Formula  Method  Remark  VBM of the first layer relative to the second layer [eV]
BaSnO3/KTaO3 heterojunction grown on Ca0.5Pb0.5Hf0.25Sn0.75O3(001)  an ML model of a dielectric-dependent hybrid with spin–orbit coupling  this method failed a lab check  -0.46
β-In0.5Ga1.5O3/β-AlIn0.5Ga0.5O3 heterojunction grown on β-Al1.25In0.5Ga0.25O3(−201)  an ML model of a dielectric-dependent hybrid with spin–orbit coupling  this method failed a lab check  0.12
β-Al0.5In0.25Ga1.25O3/β-Al0.5Ga1.5O3 on β-Al0.75Ga1.25O3(010)  an ML model of a dielectric-dependent hybrid with spin–orbit coupling  this method failed a lab check  0.07
LaInO3/Ba0.5Sr0.5Zr0.75Sn0.25O3 heterojunction grown on BaZr0.5Ti0.5O3(001)  an ML model of a dielectric-dependent hybrid with spin–orbit coupling  this method failed a lab check  0.65
BaHf0.5Ge0.5O3/PbZr0.25Ge0.75O3 heterojunction grown on Ba0.5Pb0.5Sn0.5Ti0.5O3(001)  an ML model of a dielectric-dependent hybrid with spin–orbit coupling  this method failed a lab check  -1.03
β-AlGaO3/β-In0.25Ga1.75O3 heterojunction grown on β-Al0.5Ga1.5O3(001)  an ML model of a dielectric-dependent hybrid with spin–orbit coupling  this method failed a lab check  -0.16
K0.5Na0.5TaO3/YScO3 heterojunction grown on LaAl0.25In0.75O3(001)  an ML model of a dielectric-dependent hybrid with spin–orbit coupling  this method failed a lab check  0.02
Ba0.5Sr0.5HfO3/LaScO3 heterojunction grown on TmLuSe3(001)  an ML model of a dielectric-dependent hybrid with spin–orbit coupling  this method failed a lab check  -0.51
β-Al0.75Ga1.25O3/β-Al0.25In0.25Ga1.5O3 heterojunction grown on β-Al0.5Ga1.5O3(010)  an ML model of a dielectric-dependent hybrid with spin–orbit coupling  this method failed a lab check  -0.02
BaHf0.5Ge0.5O3/CaTiO3 on NdScO3(001)  an ML model of a dielectric-dependent hybrid with spin–orbit coupling  this method failed a lab check  -0.47
KTaO3/LaScO3 heterojunction grown on SrTiO3(001)  an ML model of a dielectric-dependent hybrid with spin–orbit coupling  this method failed a lab check  -0.29
LaScO3/Ba0.5Sr0.5TiO3 heterojunction grown on NdScO3(001)  an ML model of a dielectric-dependent hybrid with spin–orbit coupling  this method failed a lab check  -0.38
SrZr0.75Ti0.25O3/Ba0.5Pb0.5HfO3 heterojunction grown on LSAT(001)  an ML model of a dielectric-dependent hybrid with spin–orbit coupling  this method failed a lab check  -0.88
SrHfO3/PbHfO3 heterojunction grown on SrSnO3(001)  an ML model of a dielectric-dependent hybrid with spin–orbit coupling  this method failed a lab check  -1.26
β-Al0.5In0.5GaO3/β-Ga2O3 heterojunction grown on β-Ga2O3(−201)  an ML model of a dielectric-dependent hybrid with spin–orbit coupling  this method failed a lab check  0.40
SrZr0.75Sn0.25O3/Ba0.5Pb0.5TiO3 heterojunction grown on GdScO3(001)  an ML model of a dielectric-dependent hybrid with spin–orbit coupling  this method failed a lab check  -1.47